- Ta3CuSnPb in P6_3/mmc: ML-r²SCAN colour parameter L* 76